Approximate values: calculated results with some random noise added.

Turning to F-43m GaN(110) on P2/c MgWO4(010), the approximate r²SCAN+rVV10 with HSE06 band edges CBM of the film relative to the substrate amounts to -0.3 eV.
In the approximate r²SCAN+rVV10 with HSE06 band edges description of Pa-3 RuS2(100) on P-4m2 Si3Ge(110) [diamond structure (100)], the CBM of the film relative to the substrate is -0.39 eV.
In approximate r²SCAN+rVV10 with HSE06 band edges, the CBM of the film relative to the substrate associated with orthorhombic MgB7(001) on monoclinic BaBiO3(001) is about 1.62 eV.
Modelling R-3 BaSnF6(10-10) on Fd-3m Si(100) with approximate r²SCAN+rVV10 with HSE06 band edges, one finds that the CBM of the film relative to the substrate is about -0.05 eV.
When R-3c LaAlO3(0001) on Fm-3m Li2O(111) is treated with approximate r²SCAN+rVV10 with HSE06 band edges, the CBM of the film relative to the substrate is -2.60 eV.
Approximate r²SCAN+rVV10 with HSE06 band edges CBM of the film relative to the substrate for tetragonal TeO2(110) on α-CaF2(111): about -2.60 eV.
For zinc-blende BN(110) on cubic Cu3NbS4(110), approximate r²SCAN+rVV10 with HSE06 band edges gives the CBM of the film relative to the substrate as 1.20 eV.
The approximate r²SCAN+rVV10 with HSE06 band edges data give the CBM of the film relative to the substrate for Pnma YF3(101) on P-421m BaTe3(100) as about 2.47 eV.
The value we adopt for the approximate r²SCAN+rVV10 with HSE06 band edges CBM of the film relative to the substrate of stannite-type Cu2CdSnTe4(101) on trigonal Si3N4(10-10) is -2.91 eV.
